Calculated results with some random noise added

Within approximate HSE06, Al on Hf's site next to Ta on Hf's site in monoclinic HfO2 (P21/c) is found to have a binding energy, neutral complex from neutral partners of 4 eV.
Within approximate HSE06, substitutional Ti on the Ga sublattice next to a vacancy on the Ga site in beta-Ga2O3 (remark: the host may rearrange around v_Ga(-2); v_Ga can rearrange into a lower defect) is found to have a binding energy at E_F = mid-gap of 1.57 eV.